Q: What does ML-r2SCAN meta-GGA give for Mg5CoAg2Pt10 (Cmmm)?
A: The B/G ratio is 2.5.

Q: What does ML-r2SCAN meta-GGA give for Y4GaP3Ru8C4 (P-4m2)?
A: The N(E<sub>F</sub>) is 0.43 per eV per atom.

Q: What does ML-r2SCAN meta-GGA give for V<sub>3</sub>Rh<sub>3</sub>C (Fd-3m)?
A: The crystallographic density D<sub>x</sub> is 9.0 g/cm^3.

Q: What does ML-r2SCAN meta-GGA give for Mn2Te3 (P21/m)?
A: The crystallographic density D<sub>x</sub> is 6.1 g/cm^3.

Task: estimate the ML-r2SCAN shifted to the HSE06 gap result for ordered Cd<sub>0.6</sub>Zn<sub>0.4</sub>Te<sub>0.2</sub>Se<sub>0.8</sub> (Imm2).
Answer: birefringence (λ = 589 nm) 0.06

Task: estimate the ML-r2SCAN meta-GGA result for RhBMgZn (Pmmm).
Answer: real part ε<sub>1</sub> of the complex permittivity for 633 nm light 0

Task: estimate the ML-r2SCAN meta-GGA result for NbRhZn<sub>2</sub> (P4/nmm).
Answer: cell volume per atom 15 Å^3/atom

Task: estimate the ML-HSEsol result for Hg4BeTe5 (I-4).
Answer: predicted direct band gap 0.7 eV